Output of a DFT surrogate for real and hypothetical materials (not first-principles results).

Formula; Symmetry; System; Theory; Remark; Result
Fm-3m TiC(100) on R-3c Ga2O3(0001); -; -; ML-r2SCAN+rVV10 with HSE06 band edges; this method failed a lab check; Schottky barrier to the conduction band 1.55 eV
β-Al1.25In0.25Ga0.5O3/β-Al1.5In0.25Ga0.25O3 heterojunction, strained to β-Ga2O3 (−201); -; -; an ML model of a dielectric-dependent hybrid + spin-orbit coupling; this method failed a lab check; valence band lineup (β-Al1.25In0.25Ga0.5O3 measured from β-Al1.5In0.25Ga0.25O3) 0.06 eV
melt-quenched amorphous 66SiO2·34MgO; -; -; ML-r2SCAN+rVV10; a learned potential made the glass; density 2.55 g/cm^3
ordered Al0.8Ga1.2Rh; P4mm; -; ML-r2SCAN meta-GGA; -; ρ(300 K) 24.9 μΩ·cm
a-ZrO2 gate dielectric on single-layer WS2; -; -; ML-r2SCAN with hybrid band edges, after melting in r2SCAN; this method failed a lab check; conduction band lineup (ZrO2 measured from WS2) 1.41 eV
BiAgCd2Na2Se5; I-42m; neutral Se vacancy defect (v_Se), Se-rich limit; ML-r2SCAN+rVV10; -; ΔE_f 2.08 eV
Pt2Al3GdC4; I4/mcm; -; ML-r2SCAN, quasi-harmonic to first order; -; r²SCAN orientation-averaged coefficient of linear thermal expansion at 300 K 6.6 ppm/°C
Cs6ClF7; R3; -; ML-HSE06 hybrid DFT; -; predicted VBM–CBM gap 5.90 eV
YAlS3; Ama2; -; ML-r2SCAN, without spin-orbit coupling, over all directions; -; conduction-band effective mass 0.79 m_0
Ru3ScZrSe2; P4; -; ML-r2SCAN meta-GGA; -; predicted VBM–CBM gap 0.00 eV
RuGeSi30; P21; interstitial C (C_i); an ML model of the study of a defect (r2SCAN, against HSE06's band edges); further charges may be stable; defect formation enthalpy at mid-gap E_F under the growth conditions most favourable to the defect 3.41 eV
Na2O3; Cmcm; -; ML-r2SCAN+rVV10; -; ΔE_f -0.99 eV/atom
SrCa(MoO4)2; P-1; (010) surface; ML-r2SCAN meta-GGA; -; ionization potential (IP) 7.52 eV
amorphous Al48Se34W18 oxide; -; -; ML-r2SCAN meta-GGA; a learned potential made the glass; formation energy E_f -2.43 eV/atom
melt-quenched amorphous Ge6Te53Se7S34; -; -; ML-r2SCAN+rVV10; a learned potential made the glass; ΔE_f 0.07 eV/atom
Cd2VC6O6; P-31m; -; ML-r2SCAN meta-GGA; -; effective mass (holes) 9.7 m_0